Estimates, from a fitted model

Columns: ML-estimated atomic volume Ω [Å³]; ML-estimated bulk modulus [GPa]; ML-estimated rigidity modulus [GPa]; ML-estimated highest phonon frequency [cm⁻¹]; ML-estimated melting temperature T_m [K]
La$_{4}$CoTe$_{5}$Cl$_{3}$O$_{15}$ (#5) 17.0 55 27 749 1288
DyCrB$_{4}$ (#55) 9.9 215 200 843 2425
Ca$_{5}$Sn$_{2}$H$_{4}$O$_{10}$ 12.3 65 35 2245 1532
LaErTe$_{3}$ 32 51 24 166 1737
KCsCdCl$_{4}$ 32 16.0 7.4 269 800
EuCeAu 31 36.9 16 126 1134
GdIr$_{3}$Pt$_{8}$C$_{10}$ 13.1 221 68 1025 1583
K$_{0.97}$Li$_{0.03}$F (#225) 18.9 31.8 16 227 1085
K2Re3C2S5N2 (P21/c) 22 21.4 13 1648 868
AsHInO5Rb 14.3 48.3 27 1718 1194
Rb$_{3}$ErAs$_{2}$O$_{8}$ 17.1 49.1 27 903 1510
SmSnMo2O8 13.5 94 46 861 1481
GdOs$_{2}$P$_{2}$ (#139) 15.9 149 90 443 2136
LiTiTe5As 28 25.8 14 335 844
RbSrNb$_{2}$O$_{6}$F 15.3 71 44 898 1581
Te2InZr6 22 101 51 244 1935
SrMgAg2As2O8 13.3 83 38 874 1272
V$_{0.94}$P$_{0.06}$O 9.7 192 100 559 2305
Pd$_{2}$NiF$_{6}$ 12.7 97 30 498 1185
CaZnSi (#194) 21 59 43 326 1327
Rb$_{4}$Mn$_{9}$P$_{6}$Se$_{26}$ 27 23.1 12 454 1049
La$_{2}$CSe$_{2}$O$_{6}$ 15.7 73 29 1263 1287
Ge$_{6}$P$_{2}$H$_{18}$PdCl$_{2}$O$_{6}$ 12.9 17.7 9 2404 496
LaMgB5S10 18.9 45.5 23 875 1119
EuTe$_{3}$ 31 36.6 21 175 1183
Li$_{3}$Os$_{2}$O$_{6}$ 9.9 114 54 705 1406
Ca$_{2}$PBrO$_{4}$ 15.1 69 35 1073 1708
In$_{6}$NiP$_{4}$H$_{3}$ 19.6 49.4 26 1192 777
GaSn 25 51 26 185 395
BaH$_{6}$Cl$_{4}$O$_{5}$ 15.4 15.8 6.7 2687 372
YbBSb$_{3}$ 23 60 28 503 1188
Cu$_{3}$W 12.8 185 69 267 1447